Output of a DFT surrogate for materials that may not exist (not calculations).

Ba6Ti9Zn4Ge14 (P-1) by ML-PBEsol => shear modulus 37.5 GPa
LaSc20In6NiBi7 (P-62m) by ML-r2SCAN+rVV10 => shear modulus 45.0 GPa
MgNiRuP2 (I-4m2) by ML-r²SCAN => shear modulus 57 GPa
Sr3SnN (Cmmm) by ML-PBEsol => shear modulus 29.5 GPa
PbTi2S3 (P-3m1) by ML-r²SCAN => shear modulus 29.7 GPa
Sr2Ca3Te5O15 (I-4) by ML-r²SCAN => shear modulus 24.0 GPa
Ba3Si4O (Pnma) by ML-r2SCAN+rVV10 => shear modulus 19.6 GPa
SrRh2Al8 (Pbam) by ML-r²SCAN => shear modulus 67 GPa
InAl4Sb5 (Imm2) by ML-r2SCAN+rVV10 => shear modulus 30.8 GPa
MgHfIrPt (I-4m2) by ML-r²SCAN => shear modulus 83 GPa
Zr3Cu8 (Pnma) by ML-r²SCAN => shear modulus 46.8 GPa
Sr2In2SnS7 (P2_1/m) by ML-r2SCAN+rVV10 => shear modulus 28.4 GPa
Na2BiCrF8 (Cmmm) by ML-r2SCAN+U => shear modulus 20.1 GPa
Ca8GdIn3Cl22 (P2_1/c) by ML-r2SCAN+rVV10 => shear modulus 10.2 GPa
RhAu2Bi8 (C2/m) by ML-r²SCAN => shear modulus 12.7 GPa
germanium disulfide (GeS2) (Fdd2) by ML-r2SCAN+rVV10 => shear modulus 12.1 GPa
Hf5Sc15Ti4Zn16 (Cm) by ML-r²SCAN => shear modulus 49 GPa
Hf3Rh4Al (P4/mmm) by ML-r²SCAN => shear modulus 43.4 GPa
Rb2CaGeCl6 (Fmm2) by ML-r2SCAN+rVV10 => shear modulus 9.8 GPa
Sr2Mg10Ga2PdAu2 (C2) by ML-r²SCAN => shear modulus 23.5 GPa
Sc4NS2 (Cmmm) by ML-r2SCAN+rVV10 => shear modulus 69 GPa
Lu4Ni2C5 (Pmm2) by ML-r²SCAN => shear modulus 92 GPa
RbBiO3 (Pnma) by ML-r2SCAN+rVV10 => shear modulus 27.3 GPa
Yb2Bi4O9 (Ibam) by ML-r²SCAN => shear modulus 36.5 GPa
Rb4Cu3AgSe8 (C2) by ML-r2SCAN+rVV10 => shear modulus 9.2 GPa
La2NiAl (R3m) by ML-r²SCAN => shear modulus 9.6 GPa
La2GeS5 (P2_1/c) by ML-r2SCAN+rVV10 => shear modulus 29.4 GPa
CoZnBi4Te8 (F-43m) by ML-r2SCAN+rVV10 => shear modulus 14.6 GPa
W3Mo3B4 (Amm2) by ML-r²SCAN => shear modulus 199 GPa
MgRu4Si3 (P4/mmm) by ML-r²SCAN => shear modulus 120 GPa
Lu9Sc3Tl4Se20 (P2_1/m) by ML-r2SCAN+rVV10 => shear modulus 25.2 GPa
orthorhombic barium metaniobate (C222_1) by ML-r²SCAN => shear modulus 58 GPa